These calculated values have been blurred a little, so none is exact.

With the approximate r2SCAN+rVV10 functional, the work of separation for cubic Laves phase MgCu2 (111)/hexagonal NdGa2 (0001) works out to 2.48 J/m².
With approximate r2SCAN+rVV10, the work of separation for Im-3m Cr(100) on Fm-3m Al(100) is 3.53 J/m².
With approximate r2SCAN+rVV10, the work of separation for tetragonal YB4 (100)/tetragonal CuAl2 (110) is 2.09 J/m².
As for rhombohedral Ni3Se2 (10-11)/tetragonal Hf2Ge (101), the work of separation with approximate r2SCAN+rVV10 comes out at about 3.55 J/m².
